- single-layer WS2 with an amorphous Sn0.8La0.2O1.9 overlayer: ML-r2SCAN with hybrid band edges (remark: a learned potential made the glass; this method failed a lab check) electron barrier from the semiconductor into the insulator -0.88 eV
- GaN with an amorphous Sm0.7B0.3O1.5 overlayer: ML-r2SCAN with hybrid band edges (remark: a learned potential made the glass; this method failed a lab check; 4f levels left out) electron barrier from the semiconductor into the insulator 1.99 eV
- 4H-SiC with an amorphous Er0.9Si0.1O0.94N0.4 overlayer: ML-r2SCAN with hybrid band edges (remark: a learned potential made the glass; this method failed a lab check; 4f levels left out) electron barrier from the semiconductor into the insulator 0.01 eV
- Ge with an amorphous Ti0.6Si0.4O2 overlayer: ML-r2SCAN with hybrid band edges (remark: a learned potential made the glass; this method failed a lab check) electron barrier from the semiconductor into the insulator 1.85 eV
- single-layer WSe2 with an amorphous Hf0.8Zr0.2O1.22N0.52 overlayer: ML-r2SCAN with hybrid band edges (remark: a learned potential made the glass; this method failed a lab check) electron barrier from the semiconductor into the insulator 1.11 eV
- amorphous Al0.6Sr0.4O1.3 on 4H-SiC: ML-r2SCAN with hybrid band edges (remark: a learned potential made the glass; this method failed a lab check) electron barrier from the semiconductor into the insulator 0.70 eV
- amorphous Ga0.7Sc0.3O1.5 on 4H-SiC: ML-r2SCAN with hybrid band edges (remark: a learned potential made the glass; this method failed a lab check) electron barrier from the semiconductor into the insulator -0.39 eV
- single-layer MoS2 with an amorphous Ge0.9Ta0.1O2.05 overlayer: ML-r2SCAN with hybrid band edges (remark: a learned potential made the glass; this method failed a lab check) electron barrier from the semiconductor into the insulator 0.95 eV